Surrogate-model predictions for known or invented materials (not simulated directly).

formula; symmetry; theory; CBM effective mass [m₀]
Sn2SiSe4; P2_1/c; ML-r²SCAN+rVV10; 0.6
K8Sr3CaMg8S16; I-4; ML-r²SCAN+rVV10; 0.4